compound  method  remark  result
amorphous La77Hf16Sn7 oxide  ML-DFT-r2SCAN  a learned potential made the glass  static relative permittivity 25
non-crystalline Ge5Se82Te13  ML-r²SCAN+rVV10  a learned potential made the glass  gravimetric density 4.5 g cm⁻³
arsenic (0001)–1L-MoSSe (S side down) interface  ML-r²SCAN+rVV10 with HSE06 band edges  this method failed a lab check  n-type Schottky barrier height 0.2 eV
palladium (111) on rhenium diboride-type rhenium diboride (11−20)  ML-r²SCAN+rVV10  this method failed a lab check  ideal work of separation (W_sep) 4.8 J/m2